Rough figures, taken from calculations and perturbed at random

## hafnon (HfSiO4), P on the Si site paired with P replacing a Si atom
approximate HSE06 results
remark: some electrons of P_Si–P_Si(-6) may be the host's own; P_Si–P_Si(-6) may not be converged; the host may rearrange around P_Si–P_Si(-6); some electrons of P_Si(-3) may be the host's own
binding energy of the pair in charge state -6: -0.85 eV

## InGaZnO4 (P2/m), O vacancy paired with the O vacancy, an ordered alloy
approximate HSE06 results
energy gain upon v_O(0) + v_O(0) → v_O–v_O(0): 0.49 eV

## monoclinic HfO2 (P21/c), Si on Hf's site next to Sr on Hf's site
approximate HSE06 results
remark: the host may rearrange around Si_Hf–Sr_Hf(0); the host may rearrange around Sr_Hf(0)
binding energy (attraction positive) for Si_Hf(0) + Sr_Hf(0) → Si_Hf–Sr_Hf(0): 1.83 eV

## quartz-type GeO2, Hf at a site normally held by Ge directly beside Al occupying one Ge site
approximate HSE06 results
remark: the host may rearrange around Al_Ge–Hf_Ge(+1)
defect-pair binding energy for Al_Ge(+1) + Hf_Ge(0) → Al_Ge–Hf_Ge(+1): -0.01 eV